Rough figures, taken from calculations and perturbed at random.

The predicted trap level E_t − E_v (2+/0) for F at the O position paired with Sb at the Ge position (F_O–Sb_Ge) in rutile GeO2, using approximate DFT-HSE06, is about 3.45 eV.
With approximate DFT-HSE06, the trap level E_t − E_v (0/2−) for a missing Zr atom (v_Zr) in zircon (ZrSiO4) (remark: the host may rearrange around v_Zr(0)) is about 2.0 eV.
Entry for Cu at the Zn position paired with Sn at the Zn position (Cu_Zn–Sn_Zn) in wurtzite ZnO: approximate DFT-HSE06 trap depth E_c − E_t (2+/+) = 0.73 eV.
Within the approximate DFT-HSE06 approximation, the E_b (neutral pair from neutral constituents, > 0 is attractive) for P at the Si position paired with P at the Si position (P_Si–P_Si) in zircon (ZrSiO4) takes the value 0.85 eV.
Modelling the B-on-Si defect in atomic layer 5 (site 1, next to 4 Si atoms) of the Si/amorphous Ti0.50Si0.50 junction, sample 23 with approximate HSE06 + spin-orbit coupling, one finds that the Φ_Bn shift is 1.07 eV.
As for a carbon divacancy (v_C–v_C) in 4H-SiC, the E_b (neutral pair from neutral constituents, > 0 is attractive) with approximate DFT-HSE06 comes out at 1.34 eV.
For the valence band offset E_v(InAs) − E_v(GaSb) for the interface between InAs and the GaSb(001) substrate, the approximate DFT-HSE06 value is about -0.5 eV.
For Al0.75Ga0.25As/Ge on Cd0.1875Mg0.8125S(110) (remark: this method failed a lab check: barrier for electrons), approximate HSE06 + spin-orbit coupling gives the conduction band offset E_c(Ge) − E_c(Al0.75Ga0.25As) as about -0.10 eV.
Property: shift of the VBO and CBO (In0.5Al0.5As − In0.5Ga0.5As); system: substitutional Sb on the As site at the In0.5Al0.5As/In0.5Ga0.5As(001) interface (1.44×10¹⁴ per cm²); approximate DFT-HSE06 value: -0.01 eV.
Next is a Σ5(310) grain boundary in Mo with S for its roomy atom, where approximate DFT-r2SCAN puts the average segregation energy per defect at -2.4 eV.
With approximate DFT-r2SCAN, the upper-bound estimate of the three-dimensional migration energy barrier for Co migration by the interstitial mechanism in ZnO (P63mc, wurtzite, charge +2, unpaired electrons: 3) is about 0.96 eV.
As for the vacancy-containing Σ3(112) Mo grain boundary (large-volume atomic site vacant, 2-fold supercell), the average segregation energy per defect with approximate r2SCAN (Ansatz, relaxing) comes out at about -0.6 eV.
The approximate r2SCAN+rVV10 with HSE06 band edges functional places the Φ_Bn for a γ-Ni (110) contact to cubic InAs (110) (remark: this method failed a lab check: a barrier's change between two metals on one substrate) at -0.73 eV.
In the case of As at a substitutional site paired with As at a substitutional site (As_Ge–As_Ge) in diamond-cubic Ge, the E_b (neutral pair from neutral constituents, > 0 is attractive) from approximate DFT-HSE06 is about 0.56 eV.
What does approximate DFT-HSE06 give for the trap depth E_c − E_t (5+/3+) of C at the O position paired with Y at the Hf position (C_O–Y_Hf) in polar orthorhombic HfO2 (#29) (remark: the host may rearrange around C_O–Y_Hf(+5); C_O–Y_Hf(+5) may not be converged; the host may rearrange around C_O–Y_Hf(+3))? about 4.17 eV.
The approximate DFT-HSE06 number for the E_mig within the (0 0 1) plane of Br migration by the interstitial mechanism in BN (P63/mmc, hexagonal, charge -1) is 0.13 eV.
Applied to Au_i diffusion in hexagonal BN (singly positive), approximate DFT-r2SCAN gives the E_mig within the (0 0 1) plane as about 0.72 eV.
